Surrogate-model predictions (not first-principles results):

With ML-r²SCAN, we obtain for the interface between Au3Mo and HfSiO4 (remark: a learned potential made the glass; this method failed a lab check) an effective gate work function φm,eff of 4.82 eV. Calculations on the AuZn(110)/hexagonal BN(0001) interface with ML-r2SCAN+rVV10 with HSE06 band edges (remark: this method failed a lab check) yield an n-type barrier height of 3.17 eV. With ML-r²SCAN, we obtain for MnScSe2 in #194 an orientation-averaged linear expansion coefficient α(300 K) of 16.0 ppm/°C. Calculations on the interface between TiC and ZnTe(110) with ML-r²SCAN yield an areal energy density of the interface of 0.82 J m-2. With ML-r²SCAN, we obtain for Au2HfCa in #123 a bulk modulus K of 91 GPa. With ML-r2SCAN+U, we obtain for Cr3Al3H5Cl5F2 in #8 a bulk modulus K of 16.5 GPa. With ML-r²SCAN, we obtain for the Nb–Ge antisite pair in niobium-germanium (Nb3Ge) in #223 (charge: 0) a formation energy of a pair of neighbouring anti-site defects of 0.58 eV. With ML-HSE, we obtain for V6GeBi8O29 in #13 a high-frequency dielectric constant of 5.06. Calculations on LiNa2F4 in #14 (absolute temperature 300 K) with ML-r²SCAN yield a κL (isotopically pure) of 1.65 W m-1 K-1. With ML-HSE, we obtain for Mn on Mo's site in Mo2O4(P2O7) in Pnma (remark: further charges may be stable) an ε(+1/0) − Ev of 0.93 eV. With ML-r2SCAN and r2SCAN+rVV10, we obtain for BiLaLi2Te in #166 a total (electronic + ionic) dielectric constant of 16.6. Calculations on amorphous 45.3Y2O3·25.6Al2O3·29.1ZrO2 with ML-r2SCAN+rVV10 (remark: a learned potential made the glass) yield a mass density (ρ) of 4.73 g/cc.